ML estimates for possibly hypothetical materials:

We ran ML-r2SCAN meta-GGA on tetragonal Ba4Pu3O10 [I4/mmm, No. 139] and found that its electron band mass is 8 m₀.

We ran ML-DFT (PBEsol) on tetragonal Hf12Ti3V8Fe9Mo3 [P42/nnm, No. 134] and found that its bulk modulus K is 176 GPa.

We ran an ML model of the study of adsorption in HSE06 (starting from r²SCAN's structures) on the (114) facet of tetragonal SnMoO4 [I41/a, No. 88] and found that its HSE06 adsorption energy of OH is 1.1 eV.

When glassy GeSbSeS (atomic ratio Ge:Sb:Se:S = 9:10:5:76) is calculated with ML-r²SCAN+D3 (remark: a learned potential made the glass), the estimated E_g excluding tail states is 2.0 eV.

We ran ML-r2SCAN meta-GGA on monoclinic K2Cu2P2Se3S4 [P21/c, No. 14] and found that its bulk modulus K is 21 GPa.

When amorphous Si77Hf16Fe7 oxide is calculated with ML-r²SCAN+rVV10 (remark: a learned potential made the glass), the formation energy E_f is -3.0 eV/atom.

When Te in the Al matrix (T = 600 K) is calculated with ML-r2SCAN meta-GGA, the Gibbs free energy of grain boundary segregation is -1.1 eV.

We ran ML-DFT (PBEsol) on the (010) facet of orthorhombic Zr2Zn2Ga [Cmmm, No. 65] and found that its electron work function is 4.6 eV.

We ran ML-r2SCAN meta-GGA on the neutral Ni vacancy (V_Ni) in CaCu5-type YbNi5 (Ni-rich) and found that its defect formation enthalpy ΔH_f is 1.2 eV.

When the Pt3Cr–HfO2 interface, with 4.5 interfacial O atoms per nm² is calculated with ML-r2SCAN meta-GGA (remark: a learned potential made the glass), the work of separation W_sep without relaxation is 2.7 J/m².

We ran ML-r²SCAN+rVV10 with HSE06 band edges on P63/mmc Ti2AlC(0001) on Immm LiC(101) (remark: this method failed a lab check) and found that its E_c − E_F at the interface is 0.4 eV.

When the (113) facet of orthorhombic Pd6Ag5Sn [Pmmm, No. 47] is calculated with ML-RPBE, the ΔE_O (RPBE) is 1.7 eV.

When the TiIr/H-terminated diamond (100) interface is calculated with ML-r²SCAN with HSE06 band edges (remark: this method failed a lab check), the E_c − E_F at the interface is 4.6 eV.

We ran ML-r²SCAN+rVV10 with HSE06 band edges on Fm-3m RbBr(100) on Pm-3m BaZrO3(100) and found that its valence-band offset (RbBr minus BaZrO3) is 0.0 eV.

When rhombohedral MgB9N (0001) grown on tetragonal HgCdTe2 (100) [zincblende (110)] is calculated with ML-r²SCAN+rVV10 with HSE06 band edges, the valence-band offset (MgB9N minus HgCdTe2) is -0.2 eV.

When monoclinic Pd3Mg10 [Cm, No. 8] is calculated with ML-r2SCAN meta-GGA, the bulk modulus K is 62 GPa.